# Values estimated by a neural network for real and hypothetical materials (not simulated directly)

Task: estimate the ML-r²SCAN result for AgRhS2 in No. 2.
Answer: hole mass 1.34 mₑ

Q: What does ML-HSE give for Sb on Al's site in InAlSb2 in I-42d (remark: further charges may be stable)?
A: The (0/+) donor level above the valence band is 0.84 eV.

Task: estimate the ML-r²SCAN result for In2Fe2Si3B3W in No. 99.
Answer: compression modulus 138 GPa

Task: estimate the ML-HSE result for amorphous Ta50Al32La18 oxide (remark: a learned potential made the glass).
Answer: estimated band gap E_g including band-tail states 5.02 eV